Approximate values: calculated results with some random noise added.

We consider Ga diffusing interstitially in α-quartz germanium dioxide (+3 charge state), for which the approximate DFT (r2SCAN) upper bound to the energy barrier for migration in three dimensions is 1.00 eV.
As for cubic TiPtGe(110)/tetragonal PbTiO3(100), the CBO (TiPtGe relative to PbTiO3) with approximate r²SCAN+rVV10 with HSE06 band edges comes out at about 1.2 eV.
The entry for GeSe monolayer supported on W(111) (remark: the sheet didn't stay whole; this method failed a lab check: a barrier's change between two contacts, against spectra) records the approximate r²SCAN+rVV10 with HSE06 band edges hole Schottky barrier as about 0.58 eV.
Approximate hybrid DFT (HSE06) puts the complex binding energy for Fermi level at the host's own trapped hole's level (> 0 is attractive) for Fe on Ga's site next to Zr on Ga's site in beta-Ga2O3 (C2/m) at -0.55 eV.
System: 1L-Bi2Te2Se/1L-WSe2; functional: approximate r²SCAN+rVV10 with HSE06 band edges; CBO (Bi2Te2Se relative to WSe2): -1.2 eV.
[approximate DFT (r2SCAN)] The energy barrier for three-dimensional migration for migration of the Cl_O–V_O pair in rutile germanium dioxide (+1 charge state) is 5.1 eV.
Property: metastable (2+/3+) defect level above the top of the valence band; system: a nearest-neighbor C_N–B_Ga pair in α-gallium nitride (remark: B_Ga–C_N(+3) has rearranged away from the named sites); approximate hybrid DFT (HSE06) value: about 1.25 eV.
Modelling MoSTe on WSTe (remark: this method failed a lab check: barrier for holes) with approximate r²SCAN+rVV10 with HSE06 band edges, one finds that the VBO (WSTe relative to MoSTe) is 0.1 eV.
For a system consisting of Fm-3m HfN(100) on I222 Ag2BaSnSe4(001) (remark: this method failed a lab check: work of separation), the approximate r²SCAN+rVV10 work of separation (WoS) is 1.24 J m⁻².
